In place of calculations or measurements, all entries below give a machine-learned model's estimate of what the named method would yield. Some random noise has been added.

According to ML-estimated HSE06, the neutral-pair binding energy (positive when the pair is more stable than its separate neutral parts) for an interstitial Cr atom and Ba on the La sublattice in adjacent positions in the La2O3 (P-3m1) lattice equals about 4.2 eV.
Result for the 1NN complex of F substituting for O with the Cd-on-Ge substitution in GeO2 (P42/mnm), ML-estimated HSE06 level, defect-pair binding energy (all species neutral, positive for attraction): 3.7 eV.
The ML-estimated HSE06 data give the complex binding energy (sum of the two neutral formation energies minus that of the neutral pair) for SrTiO3 containing substitutional Cu on the Sr site and H substituting for O as nearest neighbours as about 0.9 eV.
Going by ML-estimated HSE06, the defect-pair binding energy for an interstitial Nb atom paired with the Mn interstitial at nearest-neighbour distance in θ-Al2O3 (remark: all defects neutral) should be about 2.8 eV.
The ML-estimated HSE06 defect-pair binding energy (all species neutral, positive for attraction) for the nearest-neighbour configuration of F substituting for O and Pt at a site normally held by Cu in cuprite Cu2O is about 1.8 eV.
If you need the pair stabilization energy (energy saved by combining two neutral defects into a neutral complex) for a complex of C substituting for O and the Zn interstitial at nearest-neighbour separation in La2O3 (P-3m1), ML-estimated HSE06 gives 4.5 eV.
In this work, the pair binding energy (neutral charge states, negative if unbound) for one vanadium atom in an interstitial position directly beside the Bi_O substitutional defect in α-quartz SiO2 at the ML-estimated HSE06 level is 3.6 eV.
For substitutional P on the O site adjacent to Fe at an interstitial site in Cu2O, the ML-estimated HSE06 neutral binding energy (referenced to the two isolated neutral defects, positive if pairing is favoured) is 2.0 eV.
The entry for a complex of a single Pt atom replacing In and the In vacancy at nearest-neighbour separation in zinc-blende InP records the ML-estimated HSE06 binding energy (drop in energy from two distant neutral defects to one neutral pair) as -0.3 eV.
The ML-estimated HSE06 functional places the defect-defect binding energy for bixbyite Y2O3 with substitutional N on the O site sitting right next to one Mn atom in place of a host Y atom (remark: all defects neutral) at 2.2 eV.
